# Estimates from a network trained on simulations for possibly hypothetical materials (not first-principles results)

ML-GW (G₀W₀@r²SCAN) run on Cu23ZnAs7PoS32 (P1) finished: estimated energy band gap = 0.45 eV
ML-hybrid DFT (HSE06) run on Ce4PuO10 (I4/mmm) finished: estimated energy band gap = 2.71 eV